monoclinic Sr2Lu2CuP4O16 (Cm, No. 8) / ML-r2SCAN and HSE06 / high-frequency dielectric constant 2.78
CaSb6Te10 (C2) / ML-r2SCAN meta-GGA / electronic contribution to the dielectric constant from r2SCAN 26.3
SrMnP2O7 (P-1) / ML-r2SCAN+U and HSE06 / high-frequency dielectric constant 2.74
trigonal SrHfTeO6 (P-31c, No. 163) / ML-r2SCAN meta-GGA / high-frequency dielectric constant 3.34